{"compound": "CaAs2O6", "space_group": "No. 162", "method": "ML-r²SCAN shifted to the HSE06 gap", "double refraction at long wavelengths": 0.054}
{"compound": "La2O2(O2)", "space_group": "C2/m", "method": "ML-r²SCAN shifted to the HSE06 gap", "direct absorption edge (α = 1 μm⁻¹) [eV]": 5.48}
{"compound": "ZrSe3", "space_group": "P21/m", "system": "Br on Se's site, in the growth that favours it most", "method": "ML-r²SCAN+rVV10 with HSE06 band edges", "remark": "further charges may be stable", "E_f(q = 0, E_F = E_VBM) [eV]": 1.09}
{"compound": "La2ZrPd9", "space_group": "No. 123", "method": "ML-DFT-r2SCAN", "volume-normalized absorption cross section of a small nanosphere in water (700–1350 nm) [μm²/μm³]": 2.98}
{"compound": "RbMnP2O7", "space_group": "No. 14", "method": "ML-r²SCAN+U", "bulk modulus of elasticity [GPa]": 52}
{"compound": "Nb3Te(111) (Pm-3n) on InN(11-20) (P63mc)", "method": "ML-r²SCAN+rVV10", "interface dipole potential [eV]": -0.73}
{"compound": "Mg10Zr3Mn2Pt45", "space_group": "No. 129", "method": "ML-DFT-r2SCAN", "reflectivity (633 nm) [%]": 60.3}
{"compound": "Cs9TlAg3Br6Cl3", "space_group": "No. 8", "method": "ML-r²SCAN+rVV10", "estimated band gap with SOC [eV]": 2.32}
{"compound": "Cu7HgW8O32", "space_group": "No. 5", "method": "ML-r²SCAN+U+rVV10", "magnetization [T]": 0.025}
{"compound": "TlFe(CO3)(SeO3)", "space_group": "P31c", "method": "ML-r²SCAN+U+rVV10", "estimated lowest direct bandgap [eV]": 2.26}
{"compound": "Ga2AlS4", "space_group": "P-3m1", "method": "ML-r²SCAN+rVV10", "cohesive energy of the solid [eV atom⁻¹]": 4.05}
{"compound": "Ni(111) on MoC(10−10) (tungsten carbide structure)", "method": "ML-r²SCAN+rVV10", "metal–substrate distance [Å]": 1.53}
{"compound": "Sr6Si2SnSb4As8", "space_group": "No. 115", "method": "ML-r²SCAN+rVV10", "estimated band gap with SOC [eV]": 0.03}
{"compound": "Na5CaTaN4", "space_group": "Cc", "method": "ML-r²SCAN shifted to the HSE06 gap", "double refraction at long wavelengths": 0.041}
{"compound": "Mg5B2As", "space_group": "No. 140", "method": "ML-DFT-r2SCAN", "⟨ε_2^inter⟩ (800–2500 nm)": 20.7}
{"compound": "Pd4HfZn5", "space_group": "No. 123", "method": "ML-DFT-r2SCAN", "imaginary dielectric function ε_2 (interband only) at 5 eV": 7.02}
{"compound": "V3CrY4", "space_group": "No. 123", "method": "ML-DFT-r2SCAN", "volume-normalized absorption cross section of a small nanosphere in water (400–700 nm) [μm²/μm³]": 14.6}
{"compound": "AuAs5S8", "space_group": "No. 5", "method": "ML-r²SCAN+rVV10", "splitting between the lowest and second-lowest conduction bands [eV]": 0.34}
{"compound": "V3ZnSi", "space_group": "No. 12", "method": "ML-DFT-r2SCAN", "spin polarization P of the electric current [%]": 1}
{"compound": "Na6Li6MgO7", "space_group": "No. 4", "method": "ML-r²SCAN+rVV10", "crystallographic density D_x [g/cm3]": 2.45}
{"compound": "RbHSO4", "space_group": "No. 4", "method": "ML-DFT-r2SCAN", "DOS-weighted average phonon frequency ω_av [cm-1]": 624}
{"compound": "Ir2InSi2", "space_group": "No. 139", "method": "ML-DFT-r2SCAN", "spin polarization at E_F [%]": 2}
{"compound": "Zr5Ga6", "space_group": "No. 65", "method": "ML-DFT-r2SCAN", "reflectivity (650 nm) [%]": 47.5}
{"compound": "Hf3AuPt2Al3", "space_group": "No. 44", "method": "ML-DFT-r2SCAN", "minimum unscreened plasma frequency [eV]": 1.39}
{"compound": "Ce4MgMo3N8", "space_group": "No. 164", "method": "ML-DFT-r2SCAN", "imaginary dielectric function ε_2 (interband only) at 1 eV": 24.0}
{"compound": "Co(0001) on Zr-terminated aluminium diboride-structured ZrB2(0001)", "method": "ML-r²SCAN+rVV10", "metal–substrate distance [Å]": 2.38}
{"compound": "Ba8Ru2Ga", "space_group": "No. 12", "method": "ML-DFT-r2SCAN", "C66 [GPa]": 5.8}
{"compound": "SiSnSb3Se5", "space_group": "No. 2", "method": "ML-optB86b-vdW", "magnetization M [Bohr magnetons per atom]": 0.000}
{"compound": "Ge0.90625Si0.09375/Al0.625In0.375P heterojunction, (110) orientation, at the in-plane lattice constant of Ge", "method": "ML-HSE06 with spin–orbit coupling", "estimated bandgap of the second layer [eV]": 2.21}
{"compound": "K3AlAs2", "space_group": "No. 72", "method": "ML-DFT-r2SCAN", "T_D derived from the average phonon frequency [K]": 267}
{"compound": "CaNi2Si", "space_group": "P63/mmc", "system": "neutral Ca vacancy, Ca-rich", "method": "ML-DFT-r2SCAN", "Δμ_tot [μ_B]": -0.01}
{"compound": "CeZr2F11", "space_group": "P42mc", "method": "ML-r²SCAN+U", "relative change in magnetic moment per unit volumetric strain, (dM/M)/(dV/V)": 0.01}